Estimates, from a fitted model

Near room temperature, the ML-estimated fundamental gap of BiHAs<sub>4</sub>O<sub>12</sub> is 2.49 electron volts.
Near room temperature, the ML-estimated fundamental gap of Rb<sub>4</sub>Y<sub>6</sub>Ti<sub>3</sub>O<sub>17</sub> is 2.33 electron volts.